Surrogate-model predictions

Within estimated DFT (r2SCAN), iron diffusing interstitially in C (#227) (diamond-cubic, q = +2) is found to have a migration barrier of 2.11 eV.

Sr migration by the interstitial mechanism in ZnTe (F-43m) (zinc-blende, charge +2) was studied in ML-estimated hybrid DFT (HSE06), where its migration barrier equals 1.3 eV.

Tantalum diffusing interstitially in GaSb (#216) (zinc-blende, q = 0) was studied in ML-predicted DFT (r2SCAN), where its migration barrier equals 1.43 eV.

Within ML-predicted hybrid DFT (HSE06), W migration by the interstitial mechanism in Y2O3 (Ia-3) (bixbyite, charge +4) is found to have a migration barrier of 2.14 eV.

Within ML-DFT (r2SCAN), Mn migration by the vacancy mechanism in AlN (P63mc) (wurtzite, on Al's site, paired with a vacancy of Al, charge +1) is found to have a migration barrier of 2.9 eV.

Within surrogate DFT (r2SCAN), diffusion of tungsten-site calcium via tungsten vacancies in W (#229) (bcc) is found to have a migration barrier of 2.05 eV.

Within ML-DFT (r2SCAN), Sn migration by the interstitial mechanism in GaAs (F-43m) (zinc-blende, charge +1) is found to have a migration barrier of 1 eV.

Sulfur diffusing interstitially in CdTe (#216) (zinc-blende, q = +2) was studied in surrogate DFT (r2SCAN), where its migration barrier equals 0.67 eV.

Molybdenum diffusing interstitially in Y₃Al₅O₁₂ (#230) (garnet, q = +3) was studied in ML-DFT (r2SCAN), where its migration barrier equals 1.39 eV.

Sn migration by the interstitial mechanism in LaAlO3 (R-3c) (rhombohedral, charge +2) was studied in surrogate hybrid DFT (HSE06), where its migration barrier equals 1.53 eV.

Within ML-DFT (r2SCAN), diffusion of sulfur-site tellurium via sulfur vacancies in ZnS (#216) (zinc-blende, q = +2) is found to have a migration barrier of 2.06 eV.

Fe migration by the interstitial mechanism in BeO (P63mc) (wurtzite, charge +2) was studied in ML-estimated hybrid DFT (HSE06), where its migration barrier equals 1.33 eV.

Within estimated hybrid DFT (HSE06), molybdenum diffusing interstitially in ZrO₂ (#14) (monoclinic, q = +6) is found to have a migration barrier of 2.18 eV.

Within estimated DFT (r2SCAN), strontium diffusing interstitially in GaP (#216) (zinc-blende, q = +2) is found to have a migration barrier of 1.41 eV.

Within ML-DFT (r2SCAN), diffusion of silicon-site vanadium via silicon vacancies in SiC (#186) (4H, q = +1) is found to have a migration barrier of 4.93 eV.

Bismuth diffusing interstitially in AlAs (#216) (zinc-blende, q = +3) was studied in ML-predicted hybrid DFT (HSE06), where its migration barrier equals 1.63 eV.